Mg2Sc2N (P-3m1), (0001)-oriented surface / ML-r2SCAN meta-GGA / workfunction: 4.0 eV
Na4PtTiO6 (C2) / ML-r2SCAN meta-GGA / hole effective mass: 4 m_e
AlGaN2(000-1) contacted by TiZn2 / ML-r²SCAN with HSE06 band edges (remark: this method failed a lab check) / n-type SBH: 1.7 eV
CdK2Cl3H (Immm) / ML-r²SCAN+rVV10 / hole effective mass: 1.3 m_e
Ag(111) on Li2O(111) (antifluorite structure) / ML-r²SCAN+rVV10 (remark: this method failed a lab check) / interfacial work of separation: 0.6 J/m²
ThAuNaTe3 (Cmcm), (010)-oriented surface / ML-r²SCAN+rVV10 / ionisation energy: 3.9 eV
Pt (Fm-3m), dilute Ag solute / ML-r2SCAN meta-GGA / solution energy E_sol (elemental solute reference): 0.1 eV
Cd2SeTe(110) contacted by V2C / ML-r²SCAN with HSE06 band edges (remark: this method failed a lab check) / n-type SBH: -0.3 eV
AlLiBr2Cl2 (P1) / ML-r²SCAN+rVV10 / conduction-band effective mass: 0.5 m_e
Rh3Ir9Be6Ti2 (P4/mmm) / ML-r2SCAN meta-GGA / E_form: -0.7 eV per atom
ordered Ba3Al0.5In1.5Ag9 (C2/m) / ML-r2SCAN meta-GGA / ω_p: 2.8 eV
Hf (P63/mmc), Ni in dilute solid solution / ML-r2SCAN meta-GGA / solution energy E_sol (elemental solute reference): 0.7 eV
Ag6Ge12Te82 glass / ML-r²SCAN+rVV10 (remark: a learned potential made the glass) / formation energy E_f: 0.1 eV per atom
amorphous Zr0.7Ti0.3O1.71N0.19 on GaN / ML-r²SCAN with hybrid band edges (remark: a learned potential made the glass; this method failed a lab check) / conduction band offset (barrier for electrons): 0.8 eV
CsRbGdScO4 (P-1), (30-2) surface / ML-r²SCAN+rVV10 / ionisation energy: 3.3 eV
Si(110) contacted by TiAl, with Hf segregated at the interface / ML-r2SCAN meta-GGA / interfacial energy: 0.0 J/m²